{"compound": "Mg3HfBe2B26", "space_group": "P-1", "method": "ML-r2SCAN", "heat of formation [eV per atom]": -0.15}
{"compound": "Y2O3", "space_group": "R-3c", "system": "Fe on Y's site", "method": "ML-PBE0", "remark": "further charges may be stable", "(0/−) CTL above the VBM [eV]": 3.50}
{"compound": "W2C(101) covered by Nb(110)", "method": "ML-r²SCAN+rVV10", "remark": "this method failed a lab check", "separation work [J/m^2]": 4.81}
{"compound": "tetragonal Rh2ThAs", "space_group": "P4mm", "method": "ML-r²SCAN+rVV10", "heat of formation [eV per atom]": -0.96}
{"compound": "PbF2", "space_group": "Fm-3m", "method": "ML-r2SCAN", "lattice contribution to the thermal conductivity at 300 K (directional average, single isotope per element, r2SCAN + BTE) [W/(m·K)]": 2.47}
{"compound": "rhombohedral CeNiO3(0001) surface", "space_group": "R-3", "method": "an ML model of the study of adsorption in HSE06 (starting from r²SCAN's structures)", "hybrid-DFT (HSE06) adsorption energy for *H [eV]": -0.43}
{"compound": "TbZn(110) deposited on Na2Te(111)", "method": "ML-r²SCAN+rVV10 with HSE06 band edges", "remark": "this method failed a lab check; 4f levels left out", "Schottky barrier height for electrons [eV]": 0.29}
{"compound": "orthorhombic KO4H4F", "space_group": "Pbca", "method": "ML-r2SCAN", "hole effective mass [m_e]": 30.9}
{"compound": "tetragonal Ga2ZnSiAs4", "space_group": "I-42m", "system": "Cr replacing Ga (CrGa)", "method": "ML-DD-RSH-CAM", "remark": "further charges may be stable", "(+/0) CTL above the VBM [eV]": 0.04}
{"compound": "CdS0.0625Se0.9375/In0.0625Ga0.9375Sb on Zn0.125Cd0.875Se(001)", "method": "ML-HSE06 + SOC", "remark": "this method failed a lab check", "electron barrier from CdS0.0625Se0.9375 into In0.0625Ga0.9375Sb [eV]": 0.66}
{"compound": "orthorhombic PbSn3Cu4Mg10Y4", "space_group": "Fmmm", "method": "ML-r2SCAN", "predicted band gap [eV]": 0.00}
{"compound": "monoclinic strontium orthotitanate", "space_group": "P21/c", "system": "at T = 300 K", "method": "ML-r2SCAN", "isotopically pure lattice thermal conductivity [W/(m·K)]": 2.15}
{"compound": "ScNi2 on ZnSe(001)", "method": "ML-r2SCAN", "interfacial energy [J/m^2]": -0.02}
{"compound": "RhGe/H-terminated diamond(111) interface", "method": "ML-r2SCAN", "interfacial energy [J/m^2]": 0.33}
{"compound": "tetragonal RhIr7Cu5Fe5", "space_group": "P42/mmc", "method": "ML-r2SCAN", "ħω_p [eV]": 3.50}
{"compound": "PtPb4/Si(001) interface, with Ti segregation", "method": "ML-r2SCAN", "interfacial energy [J/m^2]": 0.56}